Compound & Space group & Case & Method & Remark & Result \\
\hline
Hf$_{6}$CrSi$_{2}$ & P$\bar{6}$2m & - & ML-r2SCAN & - & resistivity at 300 K 92 μΩ cm \\
Rb$_{2}$H$_{2}$P$_{2}$O$_{6}$·H$_{2}$O & P2$_{1}$/c & - & ML-r2SCAN & - & hole mass 22.9 m_e \\
ScNi3C & Pm-3m & (100) surface & ML-r2SCAN+rVV10 & - & surface energy 1.95 J/m² \\
In$_{2}$Si$_{2}$O$_{7}$ & C2/m & (110) slab & ML-RPBE & - & adsorption energy of O by RPBE 3.38 eV \\
Hg2CdTe2Se & Cmc21 & interstitial H & an ML model of the study of a defect (r2SCAN+rVV10, against HSE06's band edges) & further charges may be stable & defect's formation energy in mid-gap, under the growth that favours it 1.12 eV \\
Ca$_{15}$Al$_{2}$In$_{3}$Ni$_{15}$ & Cmmm & - & ML-r2SCAN & - & bulk modulus 53 GPa \\
rhombohedral Pt$_{2}$Te$_{3}$(0001) on orthorhombic CaTiO$_{3}$(100) & - & - & ML-r2SCAN+rVV10 & this method failed a lab check & work of separation 0.34 J/m² \\
La$_{2}$Br$_{5}$ in bilayer form & - & - & ML-r2SCAN+rVV10 & this method failed a lab check & work of separation 0.232 J/m² \\
Ga$_{2}$O$_{3}$-Y$_{2}$O$_{3}$ glass (molar ratio 94:6) & - & - & ML-HSE06 & a learned potential made the glass & predicted gap with tail states 4.15 eV \\
orthorhombic SrV$_{2}$O$_{6}$(001)/cubic NdN(100) junction & - & - & ML-r2SCAN+rVV10 with HSE06 band edges & 4f levels left out & valence offset (film less substrate) -3.20 eV \\
hexagonal Hf(0001) on cubic Au(100) & - & - & ML-r2SCAN+rVV10 & this method failed a lab check & work of separation 4.23 J/m² \\
Tl$_{6}$SnGe$_{2}$Se$_{12}$ & C2/m & - & ML-DD-r2SCANH with spin-orbit coupling & - & predicted band gap 1.26 eV \\
CaPtTe & F$\bar{4}$3m & (100) slab & ML-r2SCAN+rVV10 & - & surface energy 0.85 J/m² \\
Ge$_{0.64}$Ti$_{0.36}$O$_{1.02}$N$_{0.65}$ glass & - & - & ML-r2SCAN & a learned potential made the glass & predicted gap with tail states 2.16 eV \\
La$_{2}$O$_{3}$-MgO-ZrO$_{2}$ glass (molar ratio 31.6:43.4:25) & - & - & ML-r2SCAN & a learned potential made the glass & static dielectric constant 22.0 \\
BiNb$_{3}$S$_{6}$ & P6$_{3}$22 & Nb_Bi–Bi_Nb double antisite, charge: 0 & ML-r2SCAN & - & energy to exchange two nearby atoms 4.18 eV \\